ML estimates for possibly hypothetical materials (not first-principles results)

TlAu₃Se₂ (space group P3̄m1, no. 164)
functional: ML-r²SCAN+rVV10
frequency of the highest longitudinal optical (LO) mode at the Γ point: 235 cm⁻¹

CoAlF₆ (space group P1̄, no. 2)
functional: ML-r²SCAN+U
frequency of the highest longitudinal optical (LO) mode at the Γ point: 740 cm⁻¹

Bi4Te3Se2S (space group R3m)
functional: ML-r²SCAN+rVV10
frequency of the highest longitudinal optical (LO) mode at the Γ point: 221 cm⁻¹

Rb2TcF6 (space group P-6m2)
functional: ML-DFT-r2SCAN
frequency of the highest longitudinal optical (LO) mode at the Γ point: 621 cm⁻¹